Estimates, from a fitted model

Columns: ML-estimated ΔH_f [eV atom⁻¹]; ML-estimated mean atomic volume [Å³]
LiGdAm2Cl10 -2.40, 24.5
Cs6USn6PtO14 -1.96, 22.0
AmCl2 -2.38, 26.5
NiUO4 -2.61, 12.05
Y2.9Th0.1Fe5O12 -2.60, 11.90
U5Sn3 -0.29, 26.3
Li4AmS5 -1.49, 18.64
AmBr3 (space group P63/m) -2.01, 29.5
PuS2 -1.86, 20.7
AcOF -4.19, 17.50
Pu31Au20 -0.63, 24.5
Na2UH2O5 -2.24, 12.79
NaPuTl2Cl6 (space group Fm-3m) -1.85, 29.6
U2CAg4O10 -1.88, 14.24
U5Np3Se8 -1.51, 24.1
Np3Al6V7Pd -0.31, 17.01
Np2Te5 -1.01, 29.1
Cd3Th -0.21, 24.4
PuSb2 -0.74, 26.9
U2H4PtO10 -2.03, 12.41
PuSe2 -1.62, 23.3
PuBr4 -1.67, 32.4
USi2O6 -3.31, 13.03
ThSiS4 -1.56, 23.5
PaH5 -0.27, 8.86
Sr3Pu3P8N12O11 -2.03, 12.69
Am2Fe3As3P2 -0.82, 17.10
SrPuO3 -3.45, 15.48
NaU 0.26, 29.4
Th2N2S -2.27, 19.08